In place of calculations or measurements, all entries below give a machine-learned model's estimate of what the named method would yield. Some random noise has been added.

Our ML-r2SCAN+rVV10 estimate of the relaxed work of separation for an interface holding an amount of O equivalent to 0.14 ML between Al(111) and HfO2(101) (tetragonal zirconia type) (remark: this method failed a lab check: a work of adhesion's change between two substrates) is 1.1 J/m2.
In ML-HSE06, the pairing energy (energy released on pairing) for neutral defects associated with a nearest-neighbor Ag_i–Zr_i pair in rutile TiO2 is -0.09 eV.
Note on Al on the Ge sublattice at the Sc5Si3/Ge(100) interface (remark: an idealized interface): bulk-to-interface segregation energy with ML-r2SCAN is -0.79 eV.
With ML-r2SCAN+rVV10, the relaxed separation energy per unit area for an overlayer of Al(001) on orthorhombic perovskite-structured LaScO3(100) with 7.7e14 F atoms per square centimetre at the buried interface (remark: this method failed a lab check: a work of adhesion's change between two substrates) is 1.9 J/m2.
With ML-r2SCAN+rVV10, the relaxed separation energy per unit area for an overlayer of CuAu(101) on anti-CdI2-structured Ta2C(01-11) with 3.8e14 atoms/cm² of C at the buried interface (remark: this method has passed no lab check, and failed one on pairs that react) is 2.7 J/m2.
The ML-r2SCAN data give the relaxed separation energy per unit area for Bi(0001) deposited over a sheet density of 1.1e15 Al atoms per cm² on rhombohedral oxyfluoride-structured YOF(0001) (remark: not checked against measurements) as about 0.42 J/m2.
We consider a layer of Rh(111) on a substrate of delafossite-structured PtCoO2(01-12) with 11.6 atoms/nm² of S sandwiched between them (remark: not checked against measurements), for which the ML-r2SCAN relaxed work of separation (impurity left on the energetically preferred surface) is 0.5 J/m2.
ML-r2SCAN | S occupying one Ge site at the interface between Y and Ge(111) (remark: an idealized interface) | dopant segregation energy (positive if the dopant prefers the semiconductor interior to every interface site) | -4.71 eV
This section concerns C at a site normally held by Ge at the interface of Ge(100) with an overlayer of Zr (remark: an idealized interface), whose interfacial dopant segregation energy in ML-r2SCAN is -1.0 eV.
Applied to the Pd(001)/ZrO2(110) (polar orthorhombic hafnia type) interface after the addition of O impurities at 8.1e14 cm⁻² (remark: this method failed a lab check: a work of adhesion's change between two substrates), ML-r2SCAN+rVV10 gives the interfacial work of separation as 1.45 J/m2.
As for one Au atom in an interstitial position at the Ni3Si/Ge(111) interface (remark: an idealized interface), the bulk-to-interface segregation energy with ML-r2SCAN comes out at about -2.59 eV.
Estimated binding energy (positive if they attract) (between neutral defects) for a defect pair of a substitutional Bi atom and an interstitial Pt atom (Bi_Ge–Ptᵢ) in α-Ge (ML-HSE06): 0.51 eV.
For the E_bind (positive means attraction) for neutral pair from neutral constituents of the Na_Hf–Co_i pair in o-HfO2 (Pca21, orthorhombic), ML-HSE06 yields 6.55 eV.
